formula & space group & method & resistivity times mean free path [×10⁻¹⁶ Ω m²] \\
\hline
Th2Mg35CoCu17Si4 & Cm & ML-DFT (r2SCAN) & 25.9 \\
Ca3LaCu2Ag & Cm & ML-DFT (r2SCAN) & 27.1 \\
Zr$_6$FePt intermetallic & I4/mmm & ML-DFT (r2SCAN) & 14.8 \\
Ni12Pd2Sn7 & P-6 & ML-DFT (r2SCAN) & 14.1 \\